These calculated values have been blurred a little, so none is exact.

The table lists the approximate r²SCAN upper bound on the migration barrier (in all three dimensions) for the sulfur–vacancy pair moving on the oxygen sublattice in tetragonal tin monoxide (neutral) (remark: The lowest form's or the saddle's largest moves, in the smaller cell and then in HSE06, add up to over 0.8 Å, so HSE06's value is less sure) as about 3.2 eV.
The table lists the approximate HSE06 binding energy (positive if they attract) (Be_Ga(0) + Li_Ga(0) → Be_Ga–Li_Ga(0)) for a lithium–beryllium defect pair (Li(Ga)–Be(Ga)) in gallium nitride (remark: the host may rearrange around Be_Ga–Li_Ga(0)) as about 1.14 eV.
For the interface between crystalline Al3Mo and amorphous HfO2, with 4.5 interfacial O atoms per nm² (remark: a learned potential made the glass), the unrelaxed work of separation expected from approximate r²SCAN is about 2.86 J/m².
Property: vacancy formation energy; system: vanadium migration by the vacancy mechanism in Ir (Fm-3m, fcc, on Ir's site, paired with a vacancy of Ir); approximate r²SCAN value: about 1.52 eV.
Approximate HSE06 predicts the energy relative to the main interface site (in place of N, in the interior of GaN) for substitutional Bi on the N site at the In0.25Ga0.75N/GaN(0001) interface (areal density 2.85 × 10¹⁴ cm⁻²) to be 0.65 eV.
Using approximate r²SCAN+rVV10, we find that the work of separation for a Pd (111) coating on zircon-type ScPO4 (100) (remark: this method failed a lab check: a work of adhesion's change between two substrates) is about 0.87 J/m².
The approximate r²SCAN top of the highest hop in which the guest moves for the silicon–vacancy pair moving on the zinc sublattice in zinc telluride (neutral) is 2.24 eV.
We report the approximate HSE06+SOC hole barrier from the first layer into the second for the Cd0.75Hg0.25Te/CdTe0.625Se0.375 heterojunction on a (001) CdTe substrate as about 0.53 eV.
Note that the approximate HSE06 energy relative to the main interface site (in place of In, in the interior of In0.5Al0.5As) for Ge_Al, Ge_Ga or Ge_In at the In0.5Al0.5As/In0.5Ga0.5As(001) interface (areal density 1.44 × 10¹⁴ cm⁻²) is 0.07 eV.
The approximate r²SCAN (VASP, relaxed, force limit: 0.01) number for the shift of the electron barrier of S for Si in the film (site 15, with 6 Ti and 2 Si as neighbours) at a contact of amorphous Ti0.50Si0.50 on Si, wide sample 8 is 0.01 eV.
We consider tetragonal AgGaS2 (101) covered by hexagonal Nb3S4 (10-10) (remark: this method failed a lab check: a barrier's change between two metals on one substrate), for which the approximate r²SCAN+rVV10 with HSE06 band edges hole barrier is about 1.18 eV.
If approximate r²SCAN is used for the interface between NbSc and amorphous Al2O3 (remark: a learned potential made the glass), the resulting unrelaxed work of separation is 3.74 J/m².
For the segregation energy per defect of a Mo Σ3(112) grain boundary with O at interstitial site 1 (2-fold supercell), approximate r²SCAN (VASP, on a learned potential's structure, cutoff ev: 450, mesh ang: 32, semicore: True) yields about -1.33 eV.
As for Na as an interstitial at the interface of GaAs on Ge(001) (1.55×10¹⁴ per cm²), the partition energy (inside GaAs less inside Ge) with approximate r²SCAN comes out at about 0.12 eV.
